Properties predicted by machine learning for known or invented materials (not simulated directly):

Task: estimate the ML-r2SCAN+rVV10 result for Ba5P2O2 [Fmmm, no. 69].
Answer: electron effective mass m* 0.5 mₑ

Q: What does ML-r²SCAN give for the (310) facet of EuTa4As4 [I4/m, no. 87]?
A: The γ_surf is 1.2 J/m².

Task: estimate the ML-r²SCAN result for the (001) facet of Sr4ZnSn [P-1, no. 2].
Answer: γ_surf 0.5 J/m²

Task: estimate the ML-r²SCAN result for Mn2SiO5 [P-1].
Answer: electron effective mass m* 3 mₑ

Q: What does ML-r²SCAN give for SnVNbO6 [Cm, no. 8]?
A: The mh* is 11 mₑ.

Q: What does ML-r2SCAN+rVV10 with HSE06 band edges give for a tetragonal NbAs(001) contact on scheelite-type CaWO4(001) (remark: this method failed a lab check)?
A: The Schottky barrier to the conduction band is 1.0 eV.

Task: estimate the ML-r²SCAN result for a-Fe48Co29Ta23 (remark: a learned potential made the glass).
Answer: density (d) 11.0 g/cm^3

Q: What does ML-HSE give for Pr2SiN3 [Cmce, no. 64] (remark: 4f levels left out)?
A: The predicted Eg is 0.0 eV.

Q: What does ML-r²SCAN give for the (111) surface of Pa2O5H2 [Cmmm] (from the bulk band edges)?
A: The VBM depth below vacuum is 6.0 eV.

Q: What does ML-r²SCAN give for a-Zr46Ta26Cu15P13 (remark: a learned potential made the glass)?
A: The density (d) is 9.0 g/cm^3.

Q: What does ML-r²SCAN give for BeZnIn4Si2P8 [C2/m]?
A: The low-frequency dielectric constant is 12.

Q: What does ML-r2SCAN+rVV10 with HSE06 band edges give for a tetragonal ZrAl3(001) contact on cubic BaSe(100) (remark: this method failed a lab check)?
A: The Schottky barrier to the conduction band is 0.4 eV.

Q: What does ML-r²SCAN give for the (221) facet of Zr2Pd3Cu [P4mm, no. 99]?
A: The γ_surf is 1.9 J/m².

Task: estimate the ML-r2SCAN+rVV10 result for cubic TiRu(110) on Ca2PH(10-14) (R-3m) (remark: this method failed a lab check).
Answer: work of separation W_sep 2.0 J/m²

Task: estimate the ML model of an optimally tuned hybrid with spin-orbit coupling result for Fr2NpCl6 [Fm-3m, no. 225].
Answer: predicted Eg 5.2 eV

Task: estimate the ML-r²SCAN result for the (11-20) facet of La(HSO4)3 [P6_3, no. 173].
Answer: VBM depth below vacuum 8.1 eV

Task: estimate the ML-r2SCAN+D3 result for non-crystalline As38Se35Sb14Te13 (remark: a learned potential made the glass).
Answer: predicted energy gap excluding band tails 1.4 eV

Q: What does ML-GGA-PBEsol give for La2Ag6In [P-3m1, no. 164]?
A: The bulk modulus is 80 GPa.

Task: estimate the ML-HSE06 + spin-orbit coupling result for In0.3125Ga0.6875As0.9375P0.0625/AlAs0.625Sb0.375 on AlAs0.9375Sb0.0625(001) (remark: this method failed a lab check).
Answer: band offset CBM(AlAs0.625Sb0.375) − CBM(In0.3125Ga0.6875As0.9375P0.0625) 0.4 eV

Task: estimate the ML-r²SCAN result for TiTaN [P2/m, no. 10].
Answer: shear modulus 125 GPa

Q: What does ML-r2SCAN+rVV10 with HSE06 band edges give for a Ti atom occupying an Al lattice site (Ti(Al)) in Sr2GaAlSe5 [Cmc2_1, no. 36] (remark: further charges may be stable)?
A: The acceptor ionization energy (0/-) is 2.0 eV.

Q: What does ML-r²SCAN give for Cu3Sb on amorphous HfSiO4 (remark: a learned potential made the glass)?
A: The unrelaxed interfacial separation energy per unit area is 0.2 J/m².

Q: What does ML-r2SCAN with HSE06's shift give for non-crystalline SnO2-ZnO-MgO-In2O3 (molar ratio 62.4:15.9:15.9:5.8) (remark: a learned potential made the glass; this method failed a lab check)?
A: The predicted Tauc optical gap is 2.4 eV.

Q: What does ML-HSE give for a Li vacancy (V(Li)) in LiInTeS [Cc, no. 9] (remark: further charges may be stable)?
A: The acceptor ionization energy (0/-) is 0.4 eV.